Machine-learning estimates, not calculations

ML-predicted HSE06 gives C at a site normally held by O adjacent to the Zn-on-Si substitution in α-quartz SiO2 (P3221) a neutral-state association energy of 5.28 eV. ML-r2SCAN predicts that vacancy-mediated N_O (V_O partner) in the -1 charge state in HfO2 (polar orthorhombic) has a migration barrier of 2.55 eV. ML-predicted HSE06 gives Te(O) diffusing via V(O) in charge state +1 in Al2O3 (R-3c) (corundum) an energy barrier for diffusion (excluding formation) of 4.63 eV. ML-r2SCAN gives N_F with a neighbouring V_F, q = -1 in CaF2 (Fm-3m) (fluorite-type) a long-range migration barrier of 1.51 eV. estimated r2SCAN gives diffusing B interstitials [0] in zinc-blende ZnTe a kinetic barrier to long-range diffusion of 0.67 eV. ML-predicted HSE06 predicts that the Ti_Zr substitutional defect and one Te atom in place of a host O atom on neighbouring sites in HfZrO4 (Pc) (an ordered alloy) has an energy lowering upon pairing, Te_O(+4) + Ti_Zr(0) → Te_O–Ti_Zr(+4) of 1.43 eV. ML-predicted r2SCAN predicts that the Si interstitial carrying total charge +2 in germanium has a rate-limiting migration barrier of 1.03 eV. ML-estimated HSE06 predicts that the As_C-As_Si complex in 3C-SiC (F-43m) (remark: shallow levels aren't counted) has a +2/+1 level below the conduction band minimum of 0.31 eV. ML-HSE06 predicts that a complex of an extra, interstitial C atom and an extra, interstitial Cu atom in zincite (ZnO) has a fixed-charge binding energy (q = +2) of -0.09 eV. surrogate HSE06 gives Ti on Sn's site next to interstitial Li in alpha-SnO a stabilization energy of the pair in Ti_Sn(0) + Li_i(+1) → Ti_Sn–Li_i(+1) of 0.04 eV. ML-predicted HSE06 gives F on interstitial sites in charge state -1 in TiO2 (anatase) a migration barrier of 0.55 eV. estimated HSE06 gives the Be_B-Li_i complex in cubic BN a binding energy for Be_B(-1) + Li_i(+1) → Be_B–Li_i(0) of 1.25 eV. ML-predicted r2SCAN gives C substituting Se and migrating via a Se vacancy [+2] in ZnSe (zinc-blende) a long-range migration barrier of 1.69 eV. ML-HSE06 gives the first-neighbour pair formed by one P atom in place of a host O atom and Cl on the O sublattice in monoclinic ZrO2 (P21/c) a fixed-charge binding energy (q = +2) of 0.52 eV. ML-predicted r2SCAN predicts that the interstitial Co atom with charge +1 in LiTaO3 (R3c) (rhombohedral) has a diffusion barrier of 1.37 eV. surrogate r2SCAN gives the interstitial S atom in charge state 0 in GaP (zinc-blende) a rate-limiting migration barrier of 0.93 eV. surrogate HSE06 predicts that Be on Si's site next to P on Si's site in SiGe, ordered as zinc blende (the real alloy is random) has a binding energy (positive if they attract) (Fermi level at mid-gap) of 0.58 eV. surrogate HSE06 predicts that Nb substituting for Ga next to Ta substituting for In in CuAu-type InGaAs2 (an ordered alloy) has a complex binding energy for total charge +2 of 0.13 eV. ML-predicted HSE06 gives mobile interstitial Ge, q = 0 in WSe2 (bulk 2H) a migration energy of 1.05 eV. surrogate r2SCAN meta-GGA predicts that interstitial vanadium diffusion in diamond-cubic silicon (+1 charge state) has a migration barrier of 1.23 eV. surrogate DFT (r2SCAN) gives vanadium migration by the interstitial mechanism in C (Fd-3m) (diamond-cubic, charge -1) a migration barrier of 3.27 eV. ML-estimated HSE06 predicts that hafnium in place of one lanthanum atom paired with a zirconium atom occupying an aluminum site in rhombohedral LaAlO3 has a binding energy (Fermi level at the valence band's top) of 0.1 eV. ML-estimated HSE06 gives a complex of Lu in place of one Ga atom and Te at an O site in β-Ga2O3 (remark: shallow levels aren't counted) a ε(+2/0) − E_V of 1.74 eV. surrogate HSE06 gives a nearest-neighbor pair of Se at an O site and a Ca_La substitution in hexagonal La2O3 (P-3m1) a binding energy for Ca_La(-1) + Se_O(0) → Ca_La–Se_O(-1) of 0.42 eV. estimated r2SCAN gives sulfur migration by the interstitial mechanism in MgO (Fm-3m) (rock-salt, charge -2) a hopping barrier for long-range diffusion of 1.86 eV. estimated HSE06 predicts that substitutional C on the O site in the first coordination shell of Mn at a site normally held by Ge in alpha-quartz GeO2 (remark: shallow levels aren't counted) has a E(0/-1) − E_VBM of 3.97 eV. ML-estimated HSE06 gives the W_Ga-V_Ga pair in wurtzite GaN (remark: shallow levels aren't counted) a transition level above valence band (0/-1) of 2.6 eV. ML-predicted HSE06 gives the nearest-neighbour pair of a single C atom replacing Si and the Ca-on-Si substitution in β-Si3N4 (P63/m) (remark: shallow levels aren't counted) a -1/-2 thermodynamic level (from VBM) of 2.19 eV. surrogate HSE06 predicts that niobium replacing a silicon atom paired with a nitrogen interstitial in sinoite (Si2N2O) has a charge-conserving binding energy for Nb_Si(-1) + N_i(-1) → Nb_Si–N_i(-2) of 1.71 eV. ML-estimated r2SCAN gives vacancy-mediated Br_Si (V_Si partner) in NiSi2 (Fm-3m) (fluorite-type) a migration barrier of 1.56 eV. ML-HSE06 gives Sn on Ga's site next to interstitial Fe in zinc-blende GaAs (F-43m) (remark: shallow levels aren't counted) a ε(+2/+1) − E_V of 0.38 eV. ML-predicted r2SCAN predicts that diffusing Co interstitials [+2] in Sc2O3 (bixbyite) has a long-range migration barrier of 1.53 eV.